Within ML-r²SCAN+rVV10, Sn5Ge45Sb17Te33 glass (at.%) (remark: a learned potential made the glass) is found to have a mass density ρm of 5.67 g cm⁻³.
Within ML-r²SCAN+rVV10, B0.44Al0.3Si0.26O0.9N0.49 glass (remark: a learned potential made the glass) is found to have a mass density ρm of 2.48 g cm⁻³.
Within ML-r²SCAN+rVV10, N6Te25Se69 glass (at.%) (remark: a learned potential made the glass) is found to have a mass density ρm of 4.65 g cm⁻³.
Within ML-r²SCAN+rVV10, amorphous Ba79N11B10 oxide (remark: a learned potential made the glass) is found to have a mass density ρm of 5.37 g cm⁻³.
TeO2–SiO2–Ta2O5–Y2O3 glass (55.4 mol% TeO2, 31.6 mol% SiO2, 10.7 mol% Ta2O5, 2.3 mol% Y2O3) was studied in ML-r²SCAN+rVV10 (remark: a learned potential made the glass), where its mass density ρm equals 5.13 g cm⁻³.
HfO2–GeO2–La2O3 glass (69.1 mol% HfO2, 27.8 mol% GeO2, 3.1 mol% La2O3) was studied in ML-r²SCAN+rVV10 (remark: a learned potential made the glass), where its mass density ρm equals 7.83 g cm⁻³.
amorphous Hf64Co18Ir13Al5 was studied in ML-r2SCAN (remark: a learned potential made the glass), where its mass density ρm equals 13.75 g cm⁻³.
Ta2O5–Bi2O3–SnO2 glass (45.9 mol% Ta2O5, 37.6 mol% Bi2O3, 16.5 mol% SnO2) was studied in ML-r²SCAN+rVV10 (remark: a learned potential made the glass), where its mass density ρm equals 8.12 g cm⁻³.